a-ZnAlSnOx (Zn:Al:Sn = 36:35:29) by ML-r²SCAN+rVV10 (remark: a learned potential made the glass) → formation energy -2.21 eV/atom
amorphous B52Si26Al12Li10 oxide by ML-r²SCAN+rVV10 (remark: a learned potential made the glass) → formation energy -2.73 eV/atom
a-HfGaMgAlOx (Hf:Ga:Mg:Al = 46:31:12:11) by ML-r²SCAN+rVV10 (remark: a learned potential made the glass) → formation energy -3.09 eV/atom
a-InGaSnPbOx (In:Ga:Sn:Pb = 51:20:20:9) by ML-r²SCAN+rVV10 (remark: a learned potential made the glass) → formation energy -1.83 eV/atom